Output of a DFT surrogate:

Formula; Symmetry; System; Theory; Remark; Result
amorphous Si65Te18B17 oxynitride with 47% N; -; -; ML-r2SCAN+rVV10; a learned potential made the glass; density 3.2 g/cm³
AgCd2AlSe4; I-42m; -; ML-r²SCAN; -; mean lattice thermal conductivity with one isotope of each element at 300 K by the Boltzmann equation in r2SCAN 1.6 W/(m K)
TcSi2Tl5; P-6; -; ML-r²SCAN; -; estimated band gap 0.0 eV
Zn2SnGe3C3; Pm; -; ML-r²SCAN; -; shear modulus 59 GPa
CuMnAs2O7; P1; -; ML-r2SCAN+U; -; estimated band gap 0.8 eV
Y4RbS2; Cmcm; -; ML-r2SCAN, quasi-harmonic to first order; -; mean linear thermal expansion at 300 K by r2SCAN 14 10⁻⁶/K
Fr3In3SbP3; P21; -; ML-r2SCAN+rVV10; -; shear modulus 13 GPa
YAgCu; P4/nmm; -; ML-r²SCAN; -; plasma frequency 4.4 eV
MgTiNiPt; F-43m; (110) slab; ML-r²SCAN; -; surface energy 1.6 J/m2
ZrS2 (zirconium disulfide); P-3m1; point defect Nb_Zr; ML-HSE06; further charges may be stable; transition level above valence band (0/-1) 1.5 eV
hexagonal MoTe2(0001) covered by face-centered cubic Ag(110); -; -; ML-r2SCAN+rVV10; this method failed a lab check; work of separation 0.8 J/m²
Ho2O2(HfN2); P-3m1; -; ML-HSE06; -; electronic permittivity 5.4